Task: estimate the ML-r2SCAN result for CaRh2O(BO3)2 in R32.
Answer: electron effective mass in the ab plane 2.62 m0

Task: estimate the ML-r2SCAN+rVV10 result for NdK2Cs3Te18Br14 in P-6m2.
Answer: electron effective mass in the ab plane 0.86 m0

Q: What does ML-r2SCAN give for WNa6O6 in R-3?
A: The electron effective mass in the ab plane is 1.46 m0.

Q: What does ML-r2SCAN give for PuYCaO6 in P-31c?
A: The electron effective mass in the ab plane is 16.4 m0.

Q: What does ML-r2SCAN+rVV10 give for AgInCl4 in I-4?
A: The electron effective mass in the ab plane is 0.52 m0.

Q: What does ML-r2SCAN give for Sc2Zn2Cu9Sn3O10 in P41212?
A: The electron effective mass in the ab plane is 1.51 m0.

Q: What does ML-r2SCAN+U give for GdGeVO6 in R3?
A: The electron effective mass in the ab plane is 2.15 m0.

Q: What does ML-r2SCAN+rVV10 give for Re3GeBr8 in R-3m?
A: The electron effective mass in the ab plane is 6.3 m0.

Task: estimate the ML-r2SCAN result for Tl3Al2Hf6PN10 in P-42m.
Answer: electron effective mass in the ab plane 0.41 m0

Q: What does ML-r2SCAN+U give for K4Bi3SbO12 in R3?
A: The electron effective mass in the ab plane is 0.44 m0.

Q: What does ML-r2SCAN give for Ta2La2Cs6As4O21 in P-3m1?
A: The electron effective mass in the ab plane is 0.81 m0.

Q: What does ML-r2SCAN+U give for Pd3Sb4O6F6 in R3m?
A: The electron effective mass in the ab plane is 1.90 m0.

Task: estimate the ML-r2SCAN+rVV10 result for SbInTeSe2 in R3m.
Answer: electron effective mass in the ab plane 0.233 m0

Task: estimate the ML-r2SCAN+rVV10 result for UHCl2 in P6_3/mmc.
Answer: electron effective mass in the ab plane 5.0 m0

Task: estimate the ML-r2SCAN+rVV10 result for La3MnAlSe7 in P63.
Answer: electron effective mass in the ab plane 10.9 m0

Task: estimate the ML-r2SCAN result for Cs2Pb(SeO3)2 in R-3m.
Answer: electron effective mass in the ab plane 0.47 m0

Q: What does ML-r2SCAN give for PaKOSe2 in P4/mmm?
A: The electron effective mass in the ab plane is 4.9 m0.

Task: estimate the ML-r2SCAN+rVV10 result for FrRbTl2Br8 in P-3m1.
Answer: electron effective mass in the ab plane 0.46 m0

Task: estimate the ML-r2SCAN+rVV10 result for Ca2SrAsI3 in P4/mmm.
Answer: electron effective mass in the ab plane 0.45 m0

Task: estimate the ML-r2SCAN result for AlPdGeSe4 in I-4.
Answer: electron effective mass in the ab plane 1.67 m0

Q: What does ML-r2SCAN+U give for Sr3NiPa2O9 in P4/mmm?
A: The electron effective mass in the ab plane is 16.2 m0.

Q: What does ML-r2SCAN give for Hf2PbSr3O9 in P-3m1?
A: The electron effective mass in the ab plane is 0.53 m0.

Q: What does ML-r2SCAN give for Tl2PbF4 in I4/mmm?
A: The electron effective mass in the ab plane is 0.49 m0.

Task: estimate the ML-r2SCAN+rVV10 result for Mg8K7Br21Cl2 in P-6m2.
Answer: electron effective mass in the ab plane 0.40 m0